Rough figures, taken from calculations and perturbed at random

- monoclinic HfO2, Ti_Hf-V_O pair: approximate HSE06 binding energy (positive if they attract) (between neutral defects) 0.49 eV
- alpha-Al2O3 (R-3c), complex of Ge at an Al site and Mg replacing an Al atom: approximate HSE06 (remark: some electrons of Ge_Al–Mg_Al(-4) may be the host's own; some electrons of Ge_Al(-3) may be the host's own) reaction energy gain for Ge_Al(-3) + Mg_Al(-1) → Ge_Al–Mg_Al(-4) -0.86 eV
- HfZrO4 (Pc), C substituting for O in the first coordination shell of C substituting for O, an ordered alloy: approximate HSE06 (remark: the host may rearrange around C_O–C_O(+8); C_O–C_O(+8) may not be converged; the host may rearrange around C_O(+4); a level of C_O–C_O may be missing) energy lowering upon pairing, C_O(+4) + C_O(+4) → C_O–C_O(+8) -1 eV
- silicon, Pt on the Si site: approximate HSE06 ε(0/-1) − E_V 1.28 eV